Estimates from a network trained on simulations for known or invented materials

Crystal & Space group & Functional & Static dielectric constant κ \\
\hline
AsOF & Pbca & ML-r2SCAN and r2SCAN+rVV10 & 5.88 \\